Surrogate-model predictions

Crystal, Theory, Remark, Ideal work of separation [J/m2]
V3Sb (100)/PtTe2 (0001), ML-estimated r2SCAN+rVV10, -, 1.98
LaCuO3 (01-12)/Ag2O (100), ML-estimated r2SCAN+rVV10, this method failed a lab check: work of separation, 1.52
WB (001)/YSi (010), ML-estimated r2SCAN+rVV10, -, 2.5
CuZn (110)/V-terminated A15-type V3Si (111), ML-estimated r2SCAN+rVV10, "this method has passed no lab check, and failed one on pairs that react", 3.61
Ba3In2O6 (001)/AgIn5Se8 (001), ML-estimated r2SCAN+rVV10, -, 0.46
TaGe2 (0001)/Ba4As2O (101), ML-estimated r2SCAN+rVV10, this method failed a lab check: work of separation, 1.18
PtGe (101)/KN3 (100), ML-estimated r2SCAN+rVV10, this method failed a lab check: work of separation, 0.59
WC (10-11)/TiGe2 (010), ML-estimated r2SCAN+rVV10, -, 3.19
Fm-3m TiC(100) on Fm-3m CaO(100), ML-estimated r2SCAN+rVV10, this method failed a lab check: work of separation, 0.69
Na2S (110)/NiBr2 (0001), ML-estimated r2SCAN+rVV10, -, 0.26
Rh (110)/hexagonal GaN (11-20), ML-estimated r2SCAN+rVV10, this method failed a lab check: work of separation, 2.61
ScAl3 (111)/Li (111), ML-estimated r2SCAN+rVV10, -, 1.48
Fm-3m NiSi2(111) on Fm-3m KH(100), ML-estimated r2SCAN+rVV10, this method failed a lab check: work of separation, 0.49
BeO (0001)A/Sr3Ti2O7 (001), ML-estimated r2SCAN+rVV10, -, 1.2
DyNiSb (100)/AgGaSe2 (101), ML-estimated r2SCAN+rVV10, -, 1.67
InSb (110)/Li2CN2 (101), ML-estimated r2SCAN+rVV10, -, 0.34